Machine-learning estimates, not calculations

## 4H-SiC [P63mc], Ba on the Si site next to a F_i interstitial
ML-predicted HSE06 results
Fermi-level-dependent binding energy at mid-gap: 1.28 eV

## wurtzite GaN, 1NN complex of Fe at a site normally held by Ga with Se substituting for N
ML-predicted HSE06 results
neutral complex dissociation energy: 1.39 eV